Estimated by a model fitted to DFT

According to surrogate HSE06, the complex formed by a Hf-on-O antisite and an O interstitial in monoclinic hafnium(IV) oxide (space group P2$_1$/c, no. 14) (remark: shallow levels aren't counted) has an ε(2−/3−) − E$_v$ of 5.51 eV.